Surrogate-model predictions

cubic LuRh$_2$(100) on top of cubic ScPt$_3$(110) / surrogate r²SCAN+rVV10 / work of separation 4.37 J m⁻²
Cmcm TaB(010) on I4/mmm In(101) / surrogate r²SCAN+rVV10 / work of separation 3.23 J m⁻²
orthorhombic CoB(001) on top of tetragonal NiSi$_3$P$_4$(102) / surrogate r²SCAN+rVV10 (remark: this method failed a lab check: work of separation) / work of separation 3.14 J m⁻²
bcc Li(110) on top of cubic Mg$_3$NF$_3$(100) / surrogate r²SCAN+rVV10 (remark: this method failed a lab check: work of separation) / work of separation 0.73 J m⁻²
trigonal Ta$_2$C(0001) on top of rhombohedral GaF$_3$(01-12) / surrogate r²SCAN+rVV10 (remark: this method failed a lab check: work of separation) / work of separation 1.96 J m⁻²
Cu(111)–fluorite-structured PbF$_2$(111) interface / surrogate r²SCAN+rVV10 (remark: this method failed a lab check: a work of adhesion's change between two substrates) / work of separation 0.69 J m⁻²
I4/m Nb5Te4(110) on P4/mmm TaRu(101) / surrogate r²SCAN+rVV10 / work of separation 2.14 J m⁻²
cubic NdB$_6$(111) on top of hcp Tl(0001) / surrogate r²SCAN+rVV10 / work of separation 0.85 J m⁻²
P42/mnm IrO2(101) on Pm-3m HoTl(110) / surrogate r²SCAN+rVV10 / work of separation 3.89 J m⁻²
antiperovskite Ti$_3$AlN(100) on top of orthorhombic Ir$_2$Si(001) / surrogate r²SCAN+rVV10 / work of separation 4.29 J m⁻²
hexagonal Hf$_5$Ge$_3$(10-10) on top of fluorite-type PrH$_2$(110) / surrogate r²SCAN+rVV10 / work of separation 2.25 J m⁻²
fcc Pd(110) on top of orthorhombic Ge$_2$ON$_2$(100) / surrogate r²SCAN+rVV10 (remark: this method failed a lab check: work of separation) / work of separation 2.46 J m⁻²
tetragonal NbP(001) on top of HfO$_2$(001) [Pbca] / surrogate r²SCAN+rVV10 (remark: this method failed a lab check: work of separation) / work of separation 2.36 J m⁻²
rhombohedral As(0001) on top of cubic ZrN(100) / surrogate r²SCAN+rVV10 / work of separation 1.25 J m⁻²
C15 YRh$_2$(111) on top of orthorhombic LaFeO$_3$(110) / surrogate r²SCAN+rVV10 (remark: this method failed a lab check: work of separation) / work of separation 2.78 J m⁻²
orthorhombic ZrSi(010) on top of PbFCl-type LaSF(001) / surrogate r²SCAN+rVV10 (remark: this method failed a lab check: work of separation) / work of separation 0.57 J m⁻²
WC-type MoP(10-10) on top of cubic FeRh(100) / surrogate r²SCAN+rVV10 / work of separation 3.97 J m⁻²
cubic LaSe(100) on top of CsCl-type LiTl(110) / surrogate r²SCAN+rVV10 / work of separation 0.87 J m⁻²
hexagonal LaGa$_2$(0001) on top of bcc Li(110) / surrogate r²SCAN+rVV10 / work of separation 1.93 J m⁻²
chalcopyrite MgGeAs$_2$(100) on top of cubic SiGe(110) / surrogate r²SCAN+rVV10 / work of separation 1.5 J m⁻²
C2/m Nb2Se(001) on Pm-3n V3Ge(110) / surrogate r²SCAN+rVV10 / work of separation 2.89 J m⁻²
bcc Na(100) on top of half-Heusler LiZnP(110) / surrogate r²SCAN+rVV10 (remark: this method failed a lab check: work of separation) / work of separation 0.55 J m⁻²
Ce(111)–Nb-terminated aluminium diboride-structured NbB$_2$(0001) interface / surrogate r²SCAN+rVV10 (remark: this method has passed no lab check, and failed one on pairs that react) / work of separation 3.48 J m⁻²
Im-3m Cs(100) on Fm-3m TbTe(100) / surrogate r²SCAN+rVV10 / work of separation 0.49 J m⁻²